Predictions of a model fitted to DFT (not simulated directly)

Q: What does an ML model of a dielectric-dependent hybrid+SOC give for the β-Al0.5In0.25Ga1.25O3/β-AlGa0.5In0.5O3 heterojunction, pseudomorphic on β-Al0.5Ga1.5O3(010) (remark: this method failed a lab check)?
A: The valence band offset ΔE_v (positive if lower in β-AlIn0.5Ga0.5O3) is 0.13 eV.